# Neural-network predictions for real and hypothetical materials

compound, space group, case, theory, remark, result
LiAlMo₂O₈, "C2/c, no. 15", -, ML-r2SCAN meta-GGA, -, mean longitudinal polar phonon 74 meV
CaGaSbO5, C2/c, -, ML-r2SCAN meta-GGA, -, hole Frohlich coupling 6
HfPd₃C₃, "Pnma, no. 62", -, ML-r2SCAN meta-GGA, -, absorption of a small sphere in water (400 to 700 nm) 17 μm²/μm³
BaO, P63/mmc, interstitial I, "ML-r2SCAN, against HSE06's band edges", -, "defect's deepest level, from the nearer band edge 1.6 eV"
HoRuB₃, "P2₁/m, no. 11", -, ML-r2SCAN meta-GGA, -, elastic constant (C44) 158 GPa
SrAg₂V, "P4₂/mcm, no. 132", -, ML-r2SCAN meta-GGA, -, Debye temperature 218 K
YbCdPb, "P6̄2m, no. 189", -, ML-r2SCAN meta-GGA, -, mean interband ε2 from 800 to 2500 nm 32
Pd₂Si(0001) with a Tl(0001) overlayer, -, -, ML-r2SCAN+rVV10, this method failed a lab check, contact angle 0 degrees
HfBi₅, "P6/mmm, no. 191", -, ML-r2SCAN+rVV10, -, cohesive energy 3.2 eV/atom
Cs2ScZr5N8, P-3m1, -, ML-r2SCAN meta-GGA, -, reflectance (dip in reflectance) 13 %
CsTlGa2Cl8, C2/c, -, ML-r2SCAN meta-GGA, -, r2SCAN gap without the coupling 4.8 eV
CoSi₂(111) with a Co(0001) overlayer, -, -, ML-r2SCAN+rVV10, this method failed a lab check, work of adhesion (at most twice the metal's surface energy) 3.8 J/m²